Surrogate-model predictions

With ML-r2SCAN+rVV10, we obtain for orthorhombic Cu3Sn(100) on cubic Fe(110) an ideal work of separation (W_sep) of 3.5 J m-2.
Calculations on Pm-3m CuAu3(110) on F-43m InP(110) with ML-r2SCAN+rVV10 (remark: this method failed a lab check: work of separation) yield an ideal work of separation (W_sep) of 1.86 J m-2.
With ML-r2SCAN+rVV10, we obtain for monoclinic BiSe2(100) on orthorhombic LaYO3(001) an ideal work of separation (W_sep) of 1.22 J m-2.
Calculations on orthorhombic CaAg(111) on α-V2C(110) with ML-r2SCAN+rVV10 yield an ideal work of separation (W_sep) of 2.15 J m-2.
With ML-r2SCAN+rVV10, we obtain for cubic LaMg2(100) on cubic Mg3NF3(100) (remark: this method failed a lab check: work of separation) an ideal work of separation (W_sep) of 1.05 J m-2.
Calculations on hexagonal Ti2GaC(0001) on cubic Sc3InN(111) with ML-r2SCAN+rVV10 yield an ideal work of separation (W_sep) of 4.25 J m-2.
With ML-r2SCAN+rVV10, we obtain for cubic PbSe(110) on cubic MgSe2(100) an ideal work of separation (W_sep) of 0.39 J m-2.
Calculations on tetragonal NbP(101) on cubic GaSb(110) with ML-r2SCAN+rVV10 (remark: this method failed a lab check: work of separation) yield an ideal work of separation (W_sep) of 1.77 J m-2.
Calculations on cubic BaNbO3(110) on rhombohedral Al2O3(0001) with ML-r2SCAN+rVV10 (remark: this method failed a lab check: work of separation) yield an ideal work of separation (W_sep) of 1.91 J m-2.
Calculations on D0a TaNi3(010) on fcc Pt(100) with ML-r2SCAN+rVV10 yield an ideal work of separation (W_sep) of 5.24 J m-2.
Calculations on monoclinic Ir4Si5(001) on tetragonal Ba2OTe(001) with ML-r2SCAN+rVV10 (remark: this method failed a lab check: work of separation) yield an ideal work of separation (W_sep) of 0.75 J m-2.
Calculations on Im-3m W(111) on I4/mmm Pt2Si(100) with ML-r2SCAN+rVV10 yield an ideal work of separation (W_sep) of 4.3 J m-2.